Values estimated by a neural network:

With ML-r2SCAN meta-GGA, we obtain for a LaIr5/InP(110) stack an interface energy per unit area of -0.8 J/m^2.

Calculations on CaNbO4 in P21/c with ML-r²SCAN+U yield a direction-averaged coefficient of linear thermal expansion (CLTE) at room temperature of 7 10⁻⁶/K.

With ML-RPBE, we obtain for the (001) surface of SrCo4B4 in P42/n a ΔE_ads(CH3) at the RPBE level of 0.3 eV.

With ML-r2SCAN meta-GGA, we obtain for Au3Mo on amorphous HfO2 with 4.5 O/nm² between them (remark: a learned potential made the glass; this method failed a lab check) an EWF of 5.5 eV.

Calculations on Sr2Ag3Zn5 in Ibam with ML-r2SCAN meta-GGA yield a plasma frequency of 4.4 eV.

With ML-r²SCAN+rVV10, we obtain for Ba2Pu4Te3Se7 in F-43m a K_0 of 43 GPa.

Calculations on a ZrW2/Si(111) stack with ML-r2SCAN meta-GGA yield an interface energy per unit area of -0.1 J/m^2.

With ML-r²SCAN+rVV10, we obtain for the (010) face of rubidium tetraiodozincate in P21/m (from the bulk band edges) an ionisation energy of 6.2 eV.